Surrogate-model predictions

Fm-3m ThN(111) on R-3 BaSnF6(11-20)
functional: ML-estimated r2SCAN+rVV10
remark: this method failed a lab check: work of separation
work of separation (WoS): 3.8 J/m²

CaSe(100) [Fm-3m]/CdSnAs2(100) [I-42d] interface
functional: ML-estimated r2SCAN+rVV10
work of separation (WoS): 0.3 J/m²

Tc(10-11) [P63/mmc]/AlGaAs2(100) [P-4m2] [zincblende (110)] interface
functional: ML-estimated r2SCAN+rVV10
remark: this method failed a lab check: work of separation
work of separation (WoS): 3 J/m²

TiGa3(101) [I4/mmm]/Mo2C(101) [Pbcn] interface
functional: ML-estimated r2SCAN+rVV10
work of separation (WoS): 4 J/m²

NiS(11-20) [R3m]/GaS(0001) [P63/mmc] interface
functional: ML-estimated r2SCAN+rVV10
remark: this method failed a lab check: work of separation
work of separation (WoS): 0.3 J/m²

TaN(11-20) [P-6m2]/BaI2(001) [Pnma] interface
functional: ML-estimated r2SCAN+rVV10
remark: this method failed a lab check: work of separation
work of separation (WoS): 0.9 J/m²

Cmcm NiB(010) on Fm-3m RbF(100)
functional: ML-estimated r2SCAN+rVV10
remark: this method failed a lab check: work of separation
work of separation (WoS): 0.4 J/m²

SrSn(001) [Cmcm]/FePt(100) [P4/mmm] interface
functional: ML-estimated r2SCAN+rVV10
work of separation (WoS): 2.3 J/m²

Ti3B4(001) [Immm]/BiVO4(11-1) [C2/c] interface
functional: ML-estimated r2SCAN+rVV10
remark: this method failed a lab check: work of separation
work of separation (WoS): 2.4 J/m²

Pm-3n Nb3Te(111) on P63/mmc V2AlC(0001)
functional: ML-estimated r2SCAN+rVV10
work of separation (WoS): 4.2 J/m²

SiGe(110) [F-43m]/La2O2Se(01-11) [P-3m1] interface
functional: ML-estimated r2SCAN+rVV10
work of separation (WoS): 1.1 J/m²

Rb2TeCl6(100) [Fm-3m]/OsAl2(001) [I4/mmm] interface
functional: ML-estimated r2SCAN+rVV10
work of separation (WoS): 0.4 J/m²

CrB(010) [Cmcm]/CdGeAs2(110) [I-42d] interface
functional: ML-estimated r2SCAN+rVV10
remark: this method failed a lab check: work of separation
work of separation (WoS): 3.2 J/m²

RbO(011) [Immm]/BaI2(001) [Pnma] interface
functional: ML-estimated r2SCAN+rVV10
work of separation (WoS): 0.4 J/m²

I4/mmm SrGa4(101) on P63/mmc Zr2InN(0001)
functional: ML-estimated r2SCAN+rVV10
work of separation (WoS): 3.2 J/m²

Ni3C(01-12) [R-3c]/MgCu2(110) [Fd-3m] interface
functional: ML-estimated r2SCAN+rVV10
work of separation (WoS): 3.6 J/m²